The numbers that follow are not calculations or measurements: all are machine-learned estimates of what the specified method would give. Some random noise has been added.

For Ni on Al's site next to interstitial N in rhombohedral LaAlO3 (R-3c), the estimated DFT-HSE06 Eb (neutral defects, positive means attraction) is 1.7 eV.
For the binding energy (positive if they attract) (between neutral defects) of a H–Nb defect pair (H_N–Nb_Al) in wurtzite AlN, estimated DFT-HSE06 yields 2.5 eV.
If you need the relaxed separation work for Ir(001) deposited over a sheet density of 1.4e15 H atoms per cm² on Co2Si-type Ni$_{2}$Si(210) (remark: not checked against measurements), estimated DFT-r2SCAN gives 1.8 J m⁻².
In estimated DFT-HSE06, the pairing energy (positive means attraction) for neutral defects associated with Nb on Mg's site next to Re on Mg's site in MgO (Fm-3m) is 3.5 eV.
Note that the estimated DFT-r2SCAN best-site segregation energy for a single B atom replacing Si sitting between the PtAl$_{2}$ film and the Si(110) surface (remark: an idealized interface) is -0.6 eV.
Entry for TiO2-terminated cubic perovskite-type BaTiO$_{3}$(001) coated with Cd(0001), with O at a dose of 7.4e14 cm^-2 at the boundary (remark: this method failed a lab check: a work of adhesion's change between two substrates): estimated r2SCAN+rVV10 relaxed work of separation (cost per unit area of detaching the film, with the impurity on the more favourable face) = 1.23 J m⁻².
We report the estimated DFT-HSE06 E_bind (neutral defects, positive means attraction) for a Be(Si)-Pd(Ge) pair in zinc-blende SiGe (F-43m, no. 216, ordered mixed crystal) as 0.7 eV.
Density functional theory with estimated r2SCAN+rVV10 puts the work of separation for the Ni(111)/delafossite-type PtCoO$_{2}$(01-12) stack with 13.0 atoms of B per square nanometre between the layers (remark: this method has passed no lab check, and failed one on pairs that react) at 2.9 J m⁻².
Estimated DFT-r2SCAN | Ca(111) in contact with N-terminated ε-Fe2N-type Ta$_{2}$N(11-21) across an interface containing 3.9 Cl atoms per square nanometre (remark: not checked against measurements) | relaxed work of adhesion | about 1.3 J m⁻²
